Zn-Zr-Ag compound Zn₃ZrAg₂ (space group No. 123); ML-r²SCAN; D_calc 8.4 g/cm3
Sc-Sn-Ag compound ScSn₄Ag₄ (space group No. 139); ML-r²SCAN; D_calc 8.0 g/cm3
Ti-Ta-V compound TiTa₆V₅ (space group No. 71); ML-r²SCAN; D_calc 12 g/cm3
Zr-Ni-Cu compound ZrNiCu₂ (space group No. 59); ML-r²SCAN; D_calc 8.4 g/cm3
Sr₂As₃Pt₂O₂ (space group No. 119); ML-r²SCAN; D_calc 7.8 g/cm3
Ce₂TeSe₅ (space group No. 166); ML-r2SCAN+rVV10; D_calc 5.7 g/cm3
Ti₂SiC MAX phase; ML-r2SCAN+rVV10; D_calc 4.3 g/cm3
Ta-Be-Ag-Pt compound Ta₁₀Be₉Ag₂Pt₁₅ (space group No. 12); ML-r²SCAN; D_calc 16 g/cm3
Li-Pt-Ga compound Li₃Pt₆Ga (space group No. 65); ML-r²SCAN; D_calc 15 g/cm3
Hf2Ni2Ge2C (space group C2/m); ML-r²SCAN; D_calc 11 g/cm3
calcium gold nitride (Ca₈Au₂N₃) (space group No. 12); ML-r²SCAN; D_calc 4.0 g/cm3
Cu₂SnSiAs₄ (space group No. 82); ML-r²SCAN; D_calc 5.4 g/cm3